Estimates for ideal, clean interfaces

Calculations on Pm-3m YAg(110) on I4/mmm VNi3(101) with ML-predicted r2SCAN+rVV10 yield a work of separation of 3.61 J/m².
Calculations on cubic LiZn (100) on hexagonal GaS (0001) with ML-predicted r2SCAN+rVV10 (remark: this method failed a lab check: work of separation) yield a work of separation of 0.53 J/m².